non-crystalline aluminum lanthanum oxynitride (Al$_{0.7}$La$_{0.3}$O$_{0.797}$N$_{0.468}$) was studied in ML-hybrid DFT (HSE06) (remark: a learned potential made the glass), where its estimated band gap (tail states included) equals 3.69 eV.
non-crystalline Al$_{0.51}$La$_{0.28}$Si$_{0.21}$O$_{x}$ was studied in ML-DFT (r2SCAN) (remark: a learned potential made the glass), where its estimated band gap (tail states included) equals 4.29 eV.
amorphous Al58Ta25Y17 oxide was studied in ML-DFT (r2SCAN) (remark: a learned potential made the glass), where its estimated band gap (tail states included) equals 4.02 eV.
non-crystalline Mg$_{0.38}$Ti$_{0.37}$Si$_{0.25}$O$_{x}$ was studied in ML-hybrid DFT (HSE06) (remark: a learned potential made the glass), where its estimated band gap (tail states included) equals 4.39 eV.
Within ML-DFT (r2SCAN), non-crystalline germanium oxynitride (GeO$_{1.31}$N$_{0.46}$) (remark: a learned potential made the glass) is found to have an estimated band gap (tail states included) of 2.60 eV.
amorphous Sb9As5S86 was studied in ML-r2SCAN+D3 (remark: a learned potential made the glass), where its estimated E$_{g}$ (without band tails) equals 1.97 eV.
non-crystalline S$_{0.53}$Ge$_{0.18}$Sb$_{0.16}$Ga$_{0.13}$ was studied in ML-r2SCAN+D3 (remark: a learned potential made the glass), where its estimated E$_{g}$ (without band tails) equals 1.70 eV.
non-crystalline As$_{0.88}$Ge$_{0.12}$ was studied in ML-r2SCAN+D3 (remark: a learned potential made the glass), where its estimated E$_{g}$ (without band tails) equals 1.39 eV.
non-crystalline S$_{0.73}$As$_{0.27}$ was studied in ML-hybrid DFT (HSE06) (remark: a learned potential made the glass), where its estimated E$_{g}$ (without band tails) equals 2.82 eV.
amorphous Sb60Ta23Y17 oxynitride with 20% N was studied in ML-DFT (r2SCAN) (remark: a learned potential made the glass), where its estimated band gap (tail states included) equals 2.51 eV.
non-crystalline Se$_{0.58}$Si$_{0.26}$Te$_{0.16}$ was studied in ML-r2SCAN+D3 (remark: a learned potential made the glass), where its estimated E$_{g}$ (without band tails) equals 1.83 eV.
Within ML-hybrid DFT (HSE06), non-crystalline ScLaO$_{x}$ (Sc:La = 75:25) (remark: a learned potential made the glass) is found to have an estimated band gap (tail states included) of 4.98 eV.
non-crystalline S$_{0.49}$As$_{0.38}$Si$_{0.13}$ was studied in ML-hybrid DFT (HSE06) (remark: a learned potential made the glass), where its estimated E$_{g}$ (without band tails) equals 2.63 eV.
Within ML-r2SCAN+D3, non-crystalline Te$_{0.69}$Sb$_{0.23}$Se$_{0.08}$ (remark: a learned potential made the glass) is found to have an estimated E$_{g}$ (without band tails) of 0.87 eV.
amorphous Si76Ta17Y7 oxynitride with 39% N was studied in ML-DFT (r2SCAN) (remark: a learned potential made the glass), where its estimated band gap (tail states included) equals 2.51 eV.
Within ML-DFT (r2SCAN), non-crystalline silicon aluminum yttrium scandium oxynitride (Si$_{0.46}$Al$_{0.25}$Y$_{0.19}$Sc$_{0.1}$O$_{1.034}$N$_{0.464}$) (remark: a learned potential made the glass) is found to have an estimated band gap (tail states included) of 3.39 eV.